Estimated by a model fitted to DFT

When TiTc (111) (Pm-3m)/ScRh3 (110) (Pm-3m) is calculated with ML-r2SCAN+rVV10, the interfacial work of separation is 5.25 J/m².

When Yb (100) (Fm-3m)/Gd2BiO2 (103) (I4/mmm) is calculated with ML-r2SCAN+rVV10, the interfacial work of separation is 1.27 J/m².